None of the values below was calculated or measured; each is a machine-learned estimate of what the named method would yield. Some random noise has been added.

Evaluating the segregation energy per dopant atom for the N_i defect in the interfacial region of Zr5Ge3 (Mn5Si3 type)/Si(110) (remark: an idealized interface) with ML-estimated r2SCAN gives -2.3 eV.
Question: For C on a host lattice site at the Ge(001) face beneath a layer of NiGe (remark: an idealized interface), what is the interface segregation energy (referenced to the dopant inside the semiconductor, negative if the best interface site attracts it) in ML-estimated r2SCAN? Answer: -0.63 eV.
The ML-estimated r2SCAN interfacial dopant segregation energy for interstitial Hf at the interface that Ge(001) forms with V5Si3 (remark: an idealized interface) is about -3.4 eV.
For reference, the ML-estimated r2SCAN interface segregation energy for the Ge-on-Si substitution at the buried interface of W (bcc)-covered Si(111) (remark: an idealized interface) is 0.32 eV.
We report the ML-estimated r2SCAN interface segregation energy (lowest-energy interface site minus semiconductor bulk site) for the F interstitial at the interface that SiGe(110) forms with NbSi2 (remark: an idealized interface) as about -0.89 eV.
For a substitutional Mg atom at an interface site in the ReSi/Si(111) stack (remark: an idealized interface), the segregation energy per dopant atom expected from ML-estimated r2SCAN is -3.4 eV.
With ML-estimated r2SCAN, the interface segregation energy for substitutional P at the plane of contact between Mo3Ge (A15) and Ge(111) (remark: an idealized interface) is -1.6 eV.
Entry for substitutional Mg at the interface of Cd on SiGe(110) (remark: an idealized interface): ML-estimated r2SCAN solute segregation energy (energy with the dopant at its preferred interface site less that with it in the semiconductor) = -1.6 eV.
Here the segregation energy (negative when the best interface site is more stable than a site inside the semiconductor) for the F_i defect at the Si(001) face beneath a layer of amorphous In0.9P0.1O1.6 (remark: an idealized interface; a learned potential made the glass) is given by ML-estimated r2SCAN as -2.5 eV.
For one Pd atom in an interstitial position in the interfacial region of WB/Si(110) (remark: an idealized interface), the energy of segregation (dopant at the optimal interface site minus dopant in the semiconductor) at the ML-estimated r2SCAN level of theory is -1.4 eV.
For reference, the ML-estimated r2SCAN interfacial segregation energy (energy at the preferred interface site, taking the semiconductor interior as zero) for an extra Sc atom between lattice sites at the SiGe(110) face beneath a layer of YGa6 (remark: an idealized interface) is -1.9 eV.
